Predictions of a model fitted to DFT for real and hypothetical materials (not simulated directly).

With ML-DFT-r2SCAN, we obtain for CuAl3O5 (space group P2_1/c) an electron effective mass m_n* (density of states) of 0.67 m_e.
With ML-r2SCAN+U, we obtain for SnSr2Ti3(PO4)6 (space group R3) an electron effective mass m_n* (density of states) of 21.2 m_e.
Calculations on Rb3OBr (space group P6_3/mmc) with ML-r2SCAN+rVV10 yield an electron effective mass m_n* (density of states) of 0.36 m_e.
Calculations on HgBeO2 (space group C2) with ML-r2SCAN+rVV10 yield an electron effective mass m_n* (density of states) of 0.64 m_e.
With ML-r2SCAN+rVV10, we obtain for CoAs2F8 (space group C2/m) an electron effective mass m_n* (density of states) of 10.5 m_e.
With ML-r2SCAN+U, we obtain for Sr3MnMo2O9 (space group C2) an electron effective mass m_n* (density of states) of 3.5 m_e.
With ML-DFT-r2SCAN, we obtain for YUN3 (space group Pm-3m) an electron effective mass m_n* (density of states) of 6.4 m_e.
With ML-DFT-r2SCAN, we obtain for ErTaO4 (space group C2/c) an electron effective mass m_n* (density of states) of 3.0 m_e.
Calculations on K2HgPbI4 (space group C2/m) with ML-r2SCAN+rVV10 yield an electron effective mass m_n* (density of states) of 0.90 m_e.
With ML-r2SCAN+U, we obtain for NaLi3MoO5 (space group Cm) an electron effective mass m_n* (density of states) of 11.5 m_e.
With ML-r2SCAN+U+rVV10, we obtain for Cs6NiI8 (space group Fm-3m) an electron effective mass m_n* (density of states) of 8.9 m_e.
Calculations on N10H4O4Sn (space group P-1) with ML-r2SCAN+rVV10 yield an electron effective mass m_n* (density of states) of 8.6 m_e.
Calculations on KMn3BO8 (space group Cm) with ML-r2SCAN+U yield an electron effective mass m_n* (density of states) of 6.0 m_e.
Calculations on Si2BiSc2O7(AsO4) (space group P21/c) with ML-DFT-r2SCAN yield an electron effective mass m_n* (density of states) of 3.2 m_e.
Calculations on Cs2ReI5Br (space group I4mm) with ML-r2SCAN+rVV10 yield an electron effective mass m_n* (density of states) of 2.26 m_e.
Calculations on CaAg2NiF6 (space group P2_1/c) with ML-DFT-r2SCAN yield an electron effective mass m_n* (density of states) of 0.49 m_e.
With ML-r2SCAN+rVV10, we obtain for K10Na5Li3Sb6 (space group R3) an electron effective mass m_n* (density of states) of 0.194 m_e.
With ML-r2SCAN+rVV10, we obtain for C16H16N2OMo (space group P-1) an electron effective mass m_n* (density of states) of 7.6 m_e.
Calculations on Ba4Hf12SiS23N4O5 (space group P-3) with ML-DFT-r2SCAN yield an electron effective mass m_n* (density of states) of 2.10 m_e.
Calculations on ScBiSb4S8Br2 (space group P4/mbm) with ML-r2SCAN+rVV10 yield an electron effective mass m_n* (density of states) of 0.54 m_e.
With ML-DFT-r2SCAN, we obtain for LiSr3TaO6 (space group R-3c) an electron effective mass m_n* (density of states) of 2.03 m_e.
With ML-r2SCAN+rVV10, we obtain for C4H7LiO6 (space group P2_1/c) an electron effective mass m_n* (density of states) of 7.1 m_e.
Calculations on Cr4H4Mn3O10P2 (space group P-1) with ML-r2SCAN+U+rVV10 yield an electron effective mass m_n* (density of states) of 6.0 m_e.
Calculations on Al31SbN32 (space group P-43m) with ML-DFT-r2SCAN yield an electron effective mass m_n* (density of states) of 1.21 m_e.